CaPt5Si (P4/mmm, no. 123) by ML-r2SCAN → intrinsic resistivity at 300 K 14.0 uOhm cm
MgPt (Pm-3m, no. 221) by ML-PBEsol with spin–orbit coupling → intrinsic resistivity at 300 K 3.78 uOhm cm
ZnCr2Ga2PdRh2 (F-43m, no. 216) by ML-r2SCAN → intrinsic resistivity at 300 K 40.8 uOhm cm
Ba3In11 (Immm, no. 71) by ML-r2SCAN → intrinsic resistivity at 300 K 53 uOhm cm
Cr20Se6N9O5 (Pm, no. 6) by ML-r2SCAN → intrinsic resistivity at 300 K 120 uOhm cm
Ca4Ga3Si (P4/mmm, no. 123) by ML-r2SCAN → intrinsic resistivity at 300 K 25.4 uOhm cm
SmAs3C (P4/nmm) by ML-r2SCAN → intrinsic resistivity at 300 K 25.3 uOhm cm
Zr5GaBi (I4/mmm, no. 139) by ML-r2SCAN → intrinsic resistivity at 300 K 57 uOhm cm
Mg2HfIr2Ag (P4/mmm) by ML-r2SCAN → intrinsic resistivity at 300 K 8.8 uOhm cm
Rh2Pt5Cu2 (C2/m, no. 12) by ML-PBEsol with spin–orbit coupling → intrinsic resistivity at 300 K 34.6 uOhm cm
Sc2TiSe (R-3m, no. 166) by ML-r2SCAN → intrinsic resistivity at 300 K 123 uOhm cm
Mg3Ga2Fe3Si3 (P4/mmm, no. 123) by ML-PBEsol → intrinsic resistivity at 300 K 44.6 uOhm cm
CoSc2 (P-3m1, no. 164) by ML-r2SCAN → intrinsic resistivity at 300 K 52 uOhm cm
Zr4SbBi3 (P63/mmc) by ML-r2SCAN → intrinsic resistivity at 300 K 43.8 uOhm cm
LuFePd (P-62m) by ML-r2SCAN → intrinsic resistivity at 300 K 50 uOhm cm
NaSc2Te4 (P2/m, no. 10) by ML-PBEsol → intrinsic resistivity at 300 K 53 uOhm cm
Sr6V10Cd3Os3O36 (Amm2, no. 38) by ML-PBEsol → intrinsic resistivity at 300 K 86 uOhm cm
TiOs (Pm-3m, no. 221) by ML-PBEsol with spin–orbit coupling → intrinsic resistivity at 300 K 5.0 uOhm cm
Nd2InGa3 (P6/mmm) by ML-r2SCAN → intrinsic resistivity at 300 K 38.0 uOhm cm
HfScMn4Be4Ni2 (P-6m2, no. 187) by ML-r2SCAN → intrinsic resistivity at 300 K 76 uOhm cm
ScNiCu (Cmcm) by ML-r2SCAN → intrinsic resistivity at 300 K 16.9 uOhm cm
W3Ge4 (Im-3m, no. 229) by ML-r2SCAN → intrinsic resistivity at 300 K 80 uOhm cm
Hf2CN (P4/mmm, no. 123) by ML-r2SCAN → intrinsic resistivity at 300 K 12.3 uOhm cm
Sm6Mg3ZrN8 (R-3m) by ML-r2SCAN → intrinsic resistivity at 300 K 34.0 uOhm cm